* orthorhombic ZrLiON (Pmmn): ML-r2SCAN+rVV10 hole effective mass m$_{h}$* 0.68 m_e
* monoclinic C$_{12}$H$_{2}$F$_{8}$N$_{2}$ (P2$_{1}$/c): ML-r2SCAN+rVV10 hole effective mass m$_{h}$* 5.3 m_e
* Cs2Cu3SnF12 (P21/c): ML-DFT (r2SCAN) hole effective mass m$_{h}$* 16.1 m_e
* monoclinic PbLiKS$_{2}$ (P2$_{1}$): ML-r2SCAN+rVV10 hole effective mass m$_{h}$* 1.43 m_e
* Mn9H19Te4PSi (P21): ML-r2SCAN+rVV10 hole effective mass m$_{h}$* 4.8 m_e
* triclinic C$_{18}$H$_{26}$CuN$_{4}$O$_{4}$S$_{2}$ (P$\bar{1}$): ML-r2SCAN+rVV10 hole effective mass m$_{h}$* 16.0 m_e
* orthorhombic Sn$_{3}$Ti$_{7}$O$_{20}$ (Cmmm): ML-DFT (r2SCAN) hole effective mass m$_{h}$* 1.89 m_e
* trigonal CrAl$_{2}$La$_{3}$O$_{9}$ (P$\bar{3}$m1): ML-r2SCAN+U hole effective mass m$_{h}$* 4.8 m_e
* monoclinic YLa$_{2}$K$_{3}$S$_{6}$ (C2/m): ML-r2SCAN+rVV10 hole effective mass m$_{h}$* 1.49 m_e
* monoclinic C$_{6}$H$_{10}$GdN$_{3}$O$_{11}$As$_{2}$ (C2/c): ML-r2SCAN+rVV10 hole effective mass m$_{h}$* 12.5 m_e
* rhombohedral Rh$_{3}$InLi$_{4}$O$_{8}$ (R$\bar{3}$m): ML-DFT (r2SCAN) hole effective mass m$_{h}$* 4.0 m_e
* triclinic AuInMgF$_{8}$ (P$\bar{1}$): ML-DFT (r2SCAN) hole effective mass m$_{h}$* 8.6 m_e
* tetragonal Hg$_{2}$Ag$_{2}$SrO$_{4}$ (P4/nbm): ML-DFT (r2SCAN) hole effective mass m$_{h}$* 1.61 m_e
* FI₃U (C2/m): ML-r2SCAN+rVV10 hole effective mass m$_{h}$* 5.2 m_e
* trigonal BeSrSbH (P3m1): ML-DFT (r2SCAN) hole effective mass m$_{h}$* 0.44 m_e
* trigonal InCuCs$_{2}$Br$_{6}$ (P$\bar{3}$m1): ML-r2SCAN+rVV10 hole effective mass m$_{h}$* 4.4 m_e
* trigonal Ca$_{2}$HgTl$_{3}$F$_{9}$ (P$\bar{3}$m1): ML-DFT (r2SCAN) hole effective mass m$_{h}$* 4.8 m_e
* monoclinic Pb$_{2}$PO$_{4}$I (P2$_{1}$/c): ML-DFT (r2SCAN) hole effective mass m$_{h}$* 1.42 m_e
* monoclinic O$_{2}$H$_{8}$Cl$_{2}$ZnN$_{4}$S$_{2}$ (Cc): ML-r2SCAN+rVV10 hole effective mass m$_{h}$* 6.0 m_e
* triclinic C$_{25}$H$_{32}$F$_{6}$TlO$_{2}$AsRu (P1): ML-r2SCAN+rVV10 hole effective mass m$_{h}$* 24.7 m_e
* tetragonal Cr$_{2}$GdNaO$_{8}$ (I$\bar{4}$m2): ML-DFT (r2SCAN) hole effective mass m$_{h}$* 5.6 m_e
* monoclinic TlFr$_{2}$As$_{3}$Se$_{2}$S$_{6}$ (P2$_{1}$/m): ML-r2SCAN+rVV10 hole effective mass m$_{h}$* 2.09 m_e
* CsSiIO6 (P312): ML-DFT (r2SCAN) hole effective mass m$_{h}$* 10.5 m_e
* tetragonal Cu$_{2}$PbSrF$_{8}$ (I$\bar{4}$): ML-DFT (r2SCAN) hole effective mass m$_{h}$* 14.5 m_e
* hexagonal Mo$_{2}$BiAgO$_{8}$ (P$\bar{6}$m2): ML-r2SCAN+rVV10 hole effective mass m$_{h}$* 4.6 m_e
* orthorhombic Pm$_{2}$La$_{6}$C$_{3}$O$_{18}$ (Immm): ML-DFT (r2SCAN) hole effective mass m$_{h}$* 3.15 m_e
* ScGeNbO6 (P42nm): ML-DFT (r2SCAN) hole effective mass m$_{h}$* 1.92 m_e
* monoclinic RbFeP$_{2}$O$_{9}$ (P2$_{1}$/m): ML-r2SCAN+U hole effective mass m$_{h}$* 11.4 m_e
* triclinic C$_{22}$H$_{18}$Ge$_{4}$O$_{6}$ (P$\bar{1}$): ML-r2SCAN+rVV10 hole effective mass m$_{h}$* 5.7 m_e
* monoclinic Cu$_{2}$AgF$_{8}$ (C2): ML-DFT (r2SCAN) hole effective mass m$_{h}$* 5.8 m_e
* orthorhombic OsKH$_{2}$Br$_{8}$ (Fddd): ML-r2SCAN+rVV10 hole effective mass m$_{h}$* 2.60 m_e
* C8H9NO9Zn (P-1): ML-r2SCAN+rVV10 hole effective mass m$_{h}$* 9.1 m_e